A fitted model's guesses for real and hypothetical materials (not calculations):

Calculations on LaYPbS4 (Cmm2) with ML-r²SCAN yield a bulk elastic modulus of 62 GPa.

Calculations on SrCeMnFeGe₆ (P1̄, #2) with ML-PBEsol yield a bulk elastic modulus of 91 GPa.

Calculations on Ga₆O₅ (C2/m, #12) with ML-r²SCAN+rVV10 yield a bulk elastic modulus of 81 GPa.

Calculations on Zn₄Ga₇Cu₁₁Au₄ (Im3̄, #204) with ML-r²SCAN yield a bulk elastic modulus of 126 GPa.

With ML-r²SCAN, we obtain for Sr₆CaMg₆Sn₂ (I4/mmm, #139) a bulk elastic modulus of 25.9 GPa.

Calculations on PrCoIr (C2/m) with ML-r²SCAN yield a bulk elastic modulus of 129 GPa.

Calculations on FeNi₂PdRu (P4/mmm, #123) with ML-r²SCAN yield a bulk elastic modulus of 209 GPa.

Calculations on Sm₃NiGaO₇ (P6₃, #173) with ML-r²SCAN yield a bulk elastic modulus of 136 GPa.